Crystal	Space group	Method	Remark	Result
monoclinic Lu4Ta2C3Se3	Cm	ML-DFT-r2SCAN	without LO-TO splitting	highest zone-center phonon 681 cm-1
orthorhombic NbSn intermetallic	Pmma	ML-r²SCAN+rVV10	-	formation energy -0.10 eV/atom